Estimated by a model fitted to DFT

## α-Al(110)/rhombohedral Ni3Se2(10-11) junction
surrogate r2SCAN+rVV10 results
ideal work of separation (W_sep): 1.65 J/m2

## kagome CoSn(20-21)/cubic BaTe(100) junction
surrogate r2SCAN+rVV10 results
remark: this method failed a lab check: work of separation
ideal work of separation (W_sep): 0.71 J/m2

## columbite MgNb2O6(100)/hexagonal InGaO3(0001) junction
surrogate r2SCAN+rVV10 results
ideal work of separation (W_sep): 1.25 J/m2

## PbFCl-type LaSF(101)/rhombohedral NaErS2(10-14) junction
surrogate r2SCAN+rVV10 results
ideal work of separation (W_sep): 1.06 J/m2

## tetragonal GeO2(100)/rock-salt NiO(100) junction
surrogate r2SCAN+rVV10 results
ideal work of separation (W_sep): 1.13 J/m2

## Nb(110) on SrO(001) (rock salt structure)
surrogate r2SCAN+rVV10 results
remark: this method failed a lab check: a work of adhesion's change between two substrates
separation work: 1.29 J/m2

## orthorhombic Ti9Se2(100)/cubic Mo3Si(110) junction
surrogate r2SCAN+rVV10 results
ideal work of separation (W_sep): 4.8 J/m2

## orthorhombic SrNbO3(010)/perovskite CaSnO3(010) junction
surrogate r2SCAN+rVV10 results
remark: this method failed a lab check: work of separation
ideal work of separation (W_sep): 3.09 J/m2

## tetragonal TiAl(110)/emplectite BiCuS2(001) junction
surrogate r2SCAN+rVV10 results
remark: this method failed a lab check: work of separation
ideal work of separation (W_sep): 1.97 J/m2

## BaO-terminated BaZrO3(001)–Bi(0001) interface
surrogate r2SCAN+rVV10 results
remark: this method failed a lab check: a work of adhesion's change between two substrates
separation work: 0.38 J/m2

## AlF3(01−12)–Os(0001) interface
surrogate r2SCAN+rVV10 results
remark: this method failed a lab check: a work of adhesion's change between two substrates
separation work: 0.46 J/m2

## A15 Nb3Te(110)/C-type Tm2O3(110) junction
surrogate r2SCAN+rVV10 results
remark: this method failed a lab check: work of separation
ideal work of separation (W_sep): 2.6 J/m2

## pyrite-type PdAs2(100)/bcc V(100) junction
surrogate r2SCAN+rVV10 results
ideal work of separation (W_sep): 3.95 J/m2

## orthorhombic YGe(010)/MAX-phase Ti2GaN(10-10) junction
surrogate r2SCAN+rVV10 results
ideal work of separation (W_sep): 1.52 J/m2

## Fm-3m Mg2Ge(110) on I-42d CuInS2(110)
surrogate r2SCAN+rVV10 results
ideal work of separation (W_sep): 1.08 J/m2

## Cu(001) on LiYF4(101) (scheelite structure)
surrogate r2SCAN+rVV10 results
remark: this method failed a lab check: a work of adhesion's change between two substrates
separation work: 0.48 J/m2